## MgZn2 [I41/amd], Zn migration by the vacancy mechanism, path: the easiest
ML-r2SCAN on a learned potential's paths results
E_mig: 0.36 eV

## Rb2Be3Si3Sn2O14 [F-43m], Rb migration by the vacancy mechanism, charge: 2, path: the easiest
ML-r2SCAN on a learned potential's paths results
E_mig: 1.53 eV

## SbCoTeO6 [P312], v_Sb migration, ion charge: 3, path: the easiest
ML-HSE06 on a learned potential's paths results
E_mig: 3.05 eV

## PdSe [P42/m], Pd migration by the interstitial mechanism, charge: 2, path: the easiest
ML-r2SCAN on a learned potential's paths results
E_mig: 0.59 eV

## V2CaO4 [I41/a], Va_Ca migration, ion charge: 2, path: the easiest
ML-r2SCAN+U on a learned potential's paths results
E_mig: 0.76 eV

## MoMn7 [P-6m2], Mn migration by the vacancy mechanism, path: the easiest
ML-r2SCAN on a learned potential's paths results
E_mig: 0.76 eV

## HfBa2O4 [I4/mmm], v_Ba migration, ion charge: 2, path: the easiest
ML-r2SCAN on a learned potential's paths results
E_mig: 1.75 eV

## MoReSi4 [P4/mmm], Mo migration by the vacancy mechanism, path: the easiest
ML-r2SCAN on a learned potential's paths results
E_mig: 3.69 eV

## Al3Rh [P63/mmc], interstitial Al (Al_i) diffusion, path: the easiest
ML-r2SCAN on a learned potential's paths results
E_mig: 0.41 eV

## ScFe4Zn [F-43m], Fe migration by the vacancy mechanism, path: the easiest
ML-r2SCAN on a learned potential's paths results
E_mig: 0.77 eV

## WNbTi2O8 [P2/m], v_Nb migration, ion charge: 2, path: the easiest
ML-r2SCAN on a learned potential's paths results
E_mig: 2.59 eV

## AlCdSbS [R3m], interstitial S (S_i) diffusion, path: the easiest
ML-HSE06 on a learned potential's paths results
E_mig: 0.63 eV

## FeSb2 [I4/mcm], Sb migration by the interstitial mechanism, path: the easiest
ML-r2SCAN on a learned potential's paths results
E_mig: 0.21 eV

## Al2SbAs [I-4], As migration by the interstitial mechanism, path: the easiest
ML-HSE06 on a learned potential's paths results
E_mig: 0.89 eV

## Sr5N3F [R-3], interstitial Sr (Sr_i) diffusion, ion charge: 2, path: the easiest
ML-HSE06 on a learned potential's paths results
E_mig: 0.56 eV

## Sn6PtFe [C2/m], interstitial Sn (Sn_i) diffusion, path: the easiest
ML-r2SCAN+rVV10 on a learned potential's paths results
E_mig: 0.41 eV

## Mg4NbAl4InO14 [Cmc21], Nb migration by the vacancy mechanism, charge: 1, path: the easiest
ML-r2SCAN on a learned potential's paths results
E_mig: 2.93 eV

## Nb3LaO9 [C2], v_Nb migration, ion charge: 2, path: the easiest
ML-HSE06 on a learned potential's paths results
E_mig: 2.33 eV

## MnTe2 [Pmmn], interstitial Mn (Mn_i) diffusion, path: the easiest
ML-r2SCAN on a learned potential's paths results
E_mig: 0.53 eV

## Rh2AlC [P63/mmc], Al migration by the vacancy mechanism, path: the easiest
ML-r2SCAN on a learned potential's paths results
E_mig: 0.92 eV

## IrS2 [Pa-3], S migration by the vacancy mechanism, path: the easiest
ML-r2SCAN on a learned potential's paths results
E_mig: 2.30 eV

## Ba3K [Cmmm], v_Ba migration, path: the easiest
ML-r2SCAN on a learned potential's paths results
E_mig: 0.39 eV

## Ga2SbAs [P-4m2], Ga migration by the interstitial mechanism, charge: 3, path: the easiest
ML-r2SCAN+rVV10 on a learned potential's paths results
E_mig: 0.59 eV

## CaTe [Pnma], Te migration by the vacancy mechanism, charge: -2, path: the easiest
ML-HSE06 on a learned potential's paths results
E_mig: 1.38 eV